# A fitted model's guesses for possibly hypothetical materials (not first-principles results)

- Zn4TeO3 (P-43m), Te on Zn's site: ML-HSE (remark: further charges may be stable) (0/−) charge transition level above the VBM 1.32 eV
- K$_5$Cs$_3$Mo$_4$O$_{16}$ (P1), vacant oxygen site (VO): ML-r2SCAN with HSE06 band edges (remark: further charges may be stable) (0/−) charge transition level above the VBM 5.59 eV
- Li$_8$CaMg$_7$P$_8$ (F$\bar{4}$3m), vacant phosphorus site (VP): ML-r2SCAN with HSE06 band edges (remark: further charges may be stable) (0/−) charge transition level above the VBM 2.30 eV
- Pb5ZrTi4O15 (Cmm2), Pt on Zr's site: ML-HSE (remark: further charges may be stable) (0/−) charge transition level above the VBM 1.62 eV
- Ag3NbSe2S2 (Cmm2), Ti on Nb's site: ML-HSE (remark: further charges may be stable) (0/−) charge transition level above the VBM 0.21 eV
- CuScGeSe$_4$ (I$\bar{4}$), scandium antisite on the germanium site (ScGe): ML-r2SCAN+rVV10 with HSE06 band edges (remark: further charges may be stable) (0/−) charge transition level above the VBM 0.33 eV
- AlAsO4 (P3121), F on O's site: ML-r2SCAN with HSE06 band edges (remark: further charges may be stable) (0/−) charge transition level above the VBM 3.83 eV
- AgCuHgSiS$_4$ (I$\bar{4}$), nitrogen substituting for sulfur (NS): ML-r2SCAN with HSE06 band edges (remark: further charges may be stable) (0/−) charge transition level above the VBM 0.55 eV
- In$_2$WO$_6$ (P4$_2$/mnm), calcium substituting for indium (CaIn): ML-r2SCAN with HSE06 band edges (remark: further charges may be stable) (0/−) charge transition level above the VBM 0.68 eV
- silver aluminum sulfide (Pna2$_1$), vacant sulfur site (VS): ML-HSE (remark: further charges may be stable) (0/−) charge transition level above the VBM 2.81 eV
- AlIn3Se6 (C2/m), Se on Al's site: ML-DD-RSH-CAM (remark: further charges may be stable) (0/−) charge transition level above the VBM 0.87 eV
- Sc$_2$OSe$_2$ (P2$_1$/c), scandium antisite on the selenium site (ScSe): ML-HSE (remark: further charges may be stable) (0/−) charge transition level above the VBM 2.07 eV
- MgSnSb$_2$ (I$\bar{4}$2d), sulfur substituting for tin (SSn): ML-HSE (remark: further charges may be stable) (0/−) charge transition level above the VBM 0.86 eV
- Cs2YHO3 (P4/nmm), O vacancy: ML-DD-RSH-CAM (remark: further charges may be stable) (0/−) charge transition level above the VBM 6.15 eV
- ZnBe$_3$Se$_4$ (P$\bar{4}$3m), lithium substituting for beryllium (LiBe): ML-r2SCAN with HSE06 band edges (remark: further charges may be stable) (0/−) charge transition level above the VBM 0.29 eV
- silicon disulfide (P2$_1$/c), silicon antisite on the sulfur site (SiS): ML-HSE (remark: further charges may be stable) (0/−) charge transition level above the VBM 2.83 eV
- Ca$_2$BiF (P2$_1$/c), nickel substituting for bismuth (NiBi): ML-HSE (remark: further charges may be stable) (0/−) charge transition level above the VBM 0.56 eV
- Pr$_5$Si$_2$O$_8$(SeO$_3$)$_3$F (P$\bar{1}$), bismuth substituting for silicon (BiSi): ML-r2SCAN with HSE06 band edges (remark: further charges may be stable; 4f levels left out) (0/−) charge transition level above the VBM 2.45 eV
- SnAsO3F (P21/c), Al on Sn's site: ML-HSE (remark: further charges may be stable) (0/−) charge transition level above the VBM 2.27 eV
- HgVO$_3$·H$_2$O (Pnma), vacant hydrogen site (Va$_{H}$): ML-r2SCAN+rVV10 with HSE06 band edges (remark: further charges may be stable) (0/−) charge transition level above the VBM 1.30 eV
- CsCdBr3 (P63/mmc), Te on Br's site: ML-HSE (remark: further charges may be stable) (0/−) charge transition level above the VBM 1.91 eV
- wurtzite-stannite Cu$_2$MgSiSe$_4$, lithium substituting for magnesium (LiMg): ML-r2SCAN with HSE06 band edges (remark: further charges may be stable) (0/−) charge transition level above the VBM 0.09 eV
- RePS (P2$_1$/c), iodine substituting for sulfur (IS): ML-r2SCAN with HSE06 band edges (remark: further charges may be stable) (0/−) charge transition level above the VBM 1.25 eV
- cuprous ferrite (R$\bar{3}$m), copper antisite on the iron site (CuFe): ML-r2SCAN with HSE06 band edges (remark: further charges may be stable) (0/−) charge transition level above the VBM 0.94 eV
- Sr$_2$Bi$_2$O$_7$ (Imma), lithium substituting for strontium (LiSr): ML-r2SCAN with HSE06 band edges (remark: further charges may be stable) (0/−) charge transition level above the VBM 0.86 eV
- ZnBeSe$_2$ (Pmc2$_1$), nitrogen substituting for selenium (NSe): ML-r2SCAN with HSE06 band edges (remark: further charges may be stable) (0/−) charge transition level above the VBM 0.12 eV
- bismuth selenide (Pnma), palladium substituting for bismuth (PdBi): ML-HSE (remark: further charges may be stable) (0/−) charge transition level above the VBM 0.47 eV
- LiSn(PO4)(OH) (P-1), Se on P's site: ML-r2SCAN with HSE06 band edges (remark: further charges may be stable) (0/−) charge transition level above the VBM 2.54 eV
- Ag$_2$MgSnS$_4$ (I$\bar{4}$), scandium substituting for magnesium (ScMg): ML-HSE (remark: further charges may be stable) (0/−) charge transition level above the VBM 2.04 eV
- Ga$_3$S$_4$ (Imm2), magnesium substituting for gallium (MgGa): ML-HSE (remark: further charges may be stable) (0/−) charge transition level above the VBM 0.72 eV
- FeOsAl$_4$ (I4$_1$/amd), vacant aluminum site (VAl): ML-DD-RSH-CAM (remark: further charges may be stable) (0/−) charge transition level above the VBM 0.09 eV
- C$_5$H$_8$N$_2$O$_2$ (Pnma), magnesium substituting for nitrogen (MgN): ML-HSE (remark: further charges may be stable) (0/−) charge transition level above the VBM 3.54 eV